This document contains no calculations or measurements, only machine-learned estimates of what each named method would give. Some random noise has been added.

Checked the estimated r2SCAN+rVV10 interfacial work of separation (both surfaces relaxed, impurity retained by the one that binds it more strongly) for the interface between Ag(111) and Ti-ended 211 MAX-structured Ti2SC(0001) containing 14.5 nitrogen atoms per square nanometre (remark: this method has passed no lab check, and failed one on pairs that react) and got 0.91 J/m^2.
The entry for the Cd(0001)/ZrO2(101) (tetragonal zirconia type) stack with 1.3e15 oxygen atoms per square centimetre between the layers (remark: not checked against measurements) records the estimated r²SCAN relaxed adhesion energy (work per area to split the interface, minimized over which surface keeps the impurity) as 0.1 J/m^2.
Estimated impurity-modified work of separation for a layer of Ru(0001) on a substrate of zircon-structured YVO4(110) with 6.3 atoms/nm² of hydrogen sandwiched between them (remark: this method failed a lab check: a work of adhesion's change between two substrates) (estimated r2SCAN+rVV10): about 1.1 J/m^2.
For the work of separation (relaxed, with the impurity staying on whichever surface gives the lower energy) of the Rh(001)/spinel-structured MgGa2O4(001) interface with 5.8 atoms/nm² of aluminum (remark: not checked against measurements), estimated r²SCAN yields about 1.7 J/m^2.
The table lists the estimated r2SCAN+rVV10 interfacial work of separation for Cu3Au(111) on CrB-structured VB(101) with nitrogen at a coverage of 2/3 ML trapped beneath the film (remark: this method has passed no lab check, and failed one on pairs that react) as 1.36 J/m^2.
Evaluating the relaxed work of separation (impurity left on the energetically preferred surface) for the interface between Mg(0001) and rock salt-structured NbC(001) containing 1.4e15 atoms/cm² of manganese (remark: not checked against measurements) with estimated r²SCAN gives about 2.7 J/m^2.
This section concerns the Cu(111)/molybdenum disilicide-structured WSi2(001) interface after the addition of chlorine at 0.20 monolayer coverage (remark: this method has passed no lab check, and failed one on pairs that react), whose work of separation (relaxed separated slabs minus the joined interface, per unit area, with the impurity on its preferred side) in estimated r2SCAN+rVV10 is about 1.1 J/m^2.
For an overlayer of TiAl(101) on rock salt-structured CaO(001) with carbon at 0.60 monolayer coverage at the buried interface (remark: not checked against measurements), estimated r²SCAN gives the relaxed separation work as 0.69 J/m^2.
With exchange and correlation described by estimated r2SCAN+rVV10, the work of separation after relaxation for a layer of Ga(010) on a substrate of Sr-ended cubic perovskite-structured SrVO3(001) with 4.1e14 atoms/cm² of fluorine sandwiched between them (remark: this method has passed no lab check, and failed one on pairs that react) is about 1.0 J/m^2.
Estimated r²SCAN relaxed work of adhesion for Pd(111) bonded to tugarinovite-structured MoO2(-101) with carbon at a dose of 1.4e15 cm^-2 in between (remark: not checked against measurements): 0.5 J/m^2.
With estimated r2SCAN+rVV10, the relaxed separation energy per unit area for Pb(001) on ζ-Fe2N-structured Mo2C(101) with boron at a coverage of 1.10 ML trapped beneath the film (remark: this method has passed no lab check, and failed one on pairs that react) is 0.81 J/m^2.
For Pd(111) deposited over carbon at a coverage of 0.75 ML on CrB-structured VB(111) (remark: not checked against measurements), we find the estimated r²SCAN relaxed separation work (lower of the values for leaving the impurity on the film or on the substrate) to be 2.1 J/m^2.
With estimated r2SCAN+rVV10, the interfacial work of separation (both surfaces relaxed, impurity retained by the one that binds it more strongly) for a layer of Au(001) on a substrate of rutile-structured IrO2(110) with 0.56 ML of fluorine sandwiched between them (remark: this method has passed no lab check, and failed one on pairs that react) is 2.1 J/m^2.
Evaluating the relaxed work of separation (cost per unit area of detaching the film, with the impurity on the more favourable face) for Cu(111) in contact with MoSi-ended A15-structured Mo3Si(001) across an interface containing 1.1e15 hydrogen atoms per square centimetre (remark: this method has passed no lab check, and failed one on pairs that react) with estimated r2SCAN+rVV10 gives 2.23 J/m^2.
For CuZn(110) on FeSi-structured CoSi(110) with carbon impurities at 1.2e15 cm⁻² where the two meet (remark: not checked against measurements), the work of separation after relaxation at the estimated r²SCAN level of theory is 1.48 J/m^2.
Q: What is the estimated r2SCAN+rVV10 relaxed separation work (lower of the values for leaving the impurity on the film or on the substrate) for Mo(110) deposited over 6.2 atoms of chromium per square nanometre on rock salt-structured CaO(110) (remark: this method failed a lab check: a work of adhesion's change between two substrates)? A: 2.9 J/m^2.
The predicted relaxed work of separation (cost per unit area of detaching the film, with the impurity on the more favourable face) for the interface between In(101) and C49-structured ZrSi2(001) containing chlorine at a coverage of 1.27 ML (remark: this method has passed no lab check, and failed one on pairs that react), using estimated r2SCAN+rVV10, is 0.88 J/m^2.
For a system consisting of the Zn(0001)/scheelite-structured SrMoO4(001) boundary decorated with 11.5 atoms of carbon per square nanometre (remark: this method failed a lab check: a work of adhesion's change between two substrates), the estimated r2SCAN+rVV10 work of adhesion (energy per area to part the interface into relaxed surfaces, leaving the impurity where the energy is lower) is 0.24 J/m^2.
